These calculated values have been blurred a little, so none is exact

Calculations on the N_O-Sr_Hf complex in monoclinic HfO2 with approximate HSE06 (remark: the host may rearrange around N_O–Sr_Hf(+4); N_O–Sr_Hf(+4) may not be converged) yield a +4/+3 thermodynamic level (from VBM) of 0.23 eV.